A fitted model's guesses

With ML-r²SCAN+rVV10, we obtain for C6H20CuN10 (Pnma) a gap slope with pressure of -6 meV/GPa.